Calculated results with some random noise added

LiTaO3 [R3c], La migration by the interstitial mechanism, rhombohedral, charge +3 / approximate r²SCAN / 2D migration barrier in the (0 0 1) plane 5.16 eV
monoclinic hafnium(IV) oxide [No. 14], Wᵢ diffusion, q = +2 / approximate HSE06 (remark: The program warned of excitonic_instability at the lowest form or on the highest hop, so an electronic state may not be the lowest; At the highest saddle the closed shell isn't the lowest electronic state; If the spin changes on the way, to 2 unpaired electrons, the barrier in r2SCAN could be as low as 2.65 eV; If the spin changes on the way, to 2 unpaired electrons, the barrier in HSE06 could be as low as 2.78 eV) / [1 0 1] migration barrier 3.5 eV
zinc-blende boron monoarsenide [No. 216], Heᵢ diffusion, q = 0 / approximate r²SCAN / three-dimensional migration energy 1.13 eV
zinc-blende ZnS [No. 216], vacancy-mediated Sc diffusion on the Zn sublattice, q = -1 / approximate r²SCAN / three-dimensional migration energy 1 eV